Machine-learning estimates, not calculations

formula	space group	system	functional	remark	result
zincblende GaP	-	(La_Ga–Hᵢ) defect complex	ML-predicted HSE06	-	binding energy Eb (energy released on pairing) for (La_Ga–Hᵢ)[+1] formed from La_Ga[0] + Hᵢ[+1] 0.46 eV
4H-SiC	P6₃mc	(Mo_Si–V_Si) defect complex	ML-estimated HSE06	shallow levels aren't counted	(-1/-2) double acceptor level above the valence band 2.23 eV